Estimates for ideal, clean interfaces

Within ML-predicted r2SCAN+rVV10, a film of Pr₂O₂S(011̄1) (P3̄m1) on Tb₂O₂Te(102) (I4/mmm) is found to have a work of separation per unit area of 1.08 J m-2.

Within ML-predicted r2SCAN+rVV10, P63/mmc Mg(10-10) on Pmn21 Cu2HgSiSe4(110) (remark: this method failed a lab check: work of separation) is found to have a work of separation per unit area of 0.98 J m-2.

Within ML-predicted r2SCAN+rVV10, a film of ScAl₃C₃(0001) (P6₃/mmc) on CaF₂(111) (Fm3̄m) is found to have a work of separation per unit area of 1.07 J m-2.

Zr(0001)/diamond-structured C(001) was studied in ML-predicted r2SCAN+rVV10 (remark: this method failed its lab check), where its interface separation energy equals 4.46 J m-2.

Within ML-predicted r2SCAN+rVV10, a film of HfS₃(001) (P2₁/m) on GdTaO₄(001) (P2/c) is found to have a work of separation per unit area of 0.31 J m-2.

a film of MgB₂(101̄1) (P6/mmm) on Mg₂Si(110) (Fm3̄m) was studied in ML-predicted r2SCAN+rVV10 (remark: this method failed a lab check: work of separation), where its work of separation per unit area equals 1.87 J m-2.

Within ML-predicted r2SCAN+rVV10, a film of Ti₂O(011̄1) (P3̄m1) on NiS(112̄0) (R3m) is found to have a work of separation per unit area of 2.91 J m-2.

Within ML-predicted r2SCAN+rVV10, a film of AuZn(111) (Pm3̄m) on ZrSe₂(0001) (P3̄m1) (remark: this method failed a lab check: work of separation) is found to have a work of separation per unit area of 0.72 J m-2.